Compound, Space group, Functional, Remark, Predicted bandgap energy [eV]
Mo6Ta7 intermetallic, "R-3m, no. 166", ML-r2SCAN, -, 0.00
tin mercury iodide SnHgI4, "C2/m, no. 12", ML-r2SCAN+rVV10, -, 1.46
Rb8TcGa7O16(OH)4, "P1, no. 1", ML-r2SCAN+rVV10, -, 1.33
magnesium scandium indium sulfide MgScInS4, "Imma, no. 74", ML-r2SCAN, -, 1.61
SnSeS, P42mc, ML-vdW-DF-cx, -, 0.36
La3GaCuSnAu6, R-3m, ML-r2SCAN, -, 0.00
Hf2I3O4F, "Fddd, no. 70", ML-vdW-DF-cx, -, 0.14
Sr2MgZr2Zn4Ag4Pt3, "P4/mmm, no. 123", ML-r2SCAN, -, 0.00
SrYAl3Ge2Pd4Pt6, "Cmmm, no. 65", ML-r2SCAN, -, 0.00
potassium calcium oxide K6CaO4, "P42/nmc, no. 137", ML-r2SCAN, -, 2.18
DyCN2S, P3m1, ML-r2SCAN, 4f levels left out, 0.96
titanium arsenide Ti7As4, "C2/m, no. 12", ML-rev-vdW-DF2, -, 0.00